Estimated by a model fitted to DFT

{"compound": "wurtzite AlN", "space_group": "P6₃mc", "system": "V_{Al}–Na_{Al} complex", "method": "surrogate HSE06", "association energy (energy released on pairing) for Na_{Al}²⁻ + V_{Al}⁻ -> (Na_{Al}-V_{Al})³⁻ [eV]": -0.45}
{"compound": "HfSiO₄", "space_group": "I4₁/amd", "system": "K_{Hf}–F_{O} complex", "method": "estimated HSE06", "association energy (energy released on pairing) for F_{O}⁺ + K_{Hf}³⁻ -> (F_{O}-K_{Hf})²⁻ [eV]": 1.89}